Estimated by a model fitted to DFT

Crystal; Functional; Remark; Work of separation [J/m²]
bcc V(110) on top of hexagonal TaS2(0001); ML-estimated r²SCAN+rVV10; -; 3.17
Li(110)/Mo-terminated CuAl2-structured Mo2B(001); ML-estimated r²SCAN+rVV10; this method has passed no lab check, and failed one on pairs that react; 2.17
Cmcm BaPdS2(110) on F-43m CdS(110); ML-estimated r²SCAN+rVV10; -; 0.59
Fm-3m NbN(100) on P63/mmc MnBi(10-10); ML-estimated r²SCAN+rVV10; -; 0.83
P63/mmc CuS(0001) on Ibam Ba2ZnAs2(110); ML-estimated r²SCAN+rVV10; this method failed a lab check: work of separation; 1.12
hexagonal K3P(0001) on top of trigonal Ho2O2Se(0001); ML-estimated r²SCAN+rVV10; -; 0.33
P-31c Ti3O(10-11) on C2/m Ni3Sn4(100); ML-estimated r²SCAN+rVV10; -; 3.7
cubic LaPd3(110) on top of fcc Pd(100); ML-estimated r²SCAN+rVV10; -; 3.39
trigonal TiTe2(0001) on top of orthorhombic Ca3SiO(100); ML-estimated r²SCAN+rVV10; this method failed a lab check: work of separation; 1.09
fcc Au(100) on top of PbFCl-type NdSF(001); ML-estimated r²SCAN+rVV10; this method failed a lab check: work of separation; 0.96
orthorhombic SrSnO3(010) on top of rock-salt LiF(100); ML-estimated r²SCAN+rVV10; -; 1.11
cubic GaP(110) on top of monoclinic ZnSiO3(110); ML-estimated r²SCAN+rVV10; -; 0.5
orthorhombic Cu3Ge(001) on top of α-GaGeTe(0001); ML-estimated r²SCAN+rVV10; this method failed a lab check: work of separation; 0.54
cubic CoSi2(111) on top of fcc Pb(111); ML-estimated r²SCAN+rVV10; -; 1.82
I4/mmm Pt2Si(100) on P6/mmm YB2(10-11); ML-estimated r²SCAN+rVV10; -; 2.95
hexagonal MnAs(10-11) on top of rutile IrO2(100); ML-estimated r²SCAN+rVV10; -; 2.72
I4/mmm ZrH2(101) on Cmcm HfSi2(001); ML-estimated r²SCAN+rVV10; -; 2.15
I4/mmm NbPd3(001) on Fm-3m PtSn2(111); ML-estimated r²SCAN+rVV10; -; 2.55
cubic ZrO2(110) on top of tetragonal AlGaAs2(100) [zincblende (110)]; ML-estimated r²SCAN+rVV10; -; 1.29
CuZn(110)/TiAl-terminated antiperovskite-structured Ti3AlN(111); ML-estimated r²SCAN+rVV10; this method has passed no lab check, and failed one on pairs that react; 3.34
Al3Sc(111)/rock salt-structured SrO(001); ML-estimated r²SCAN+rVV10; this method failed a lab check: a work of adhesion's change between two substrates; 0.79
cubic BP(110) on top of tetragonal MgF2(110); ML-estimated r²SCAN+rVV10; -; 0.41
Cu(111)/scheelite-structured PbWO4(001); ML-estimated r²SCAN+rVV10; this method failed a lab check: a work of adhesion's change between two substrates; 0.8
orthorhombic SrSn(010) on top of orthorhombic Hf3AlN(021); ML-estimated r²SCAN+rVV10; -; 1.51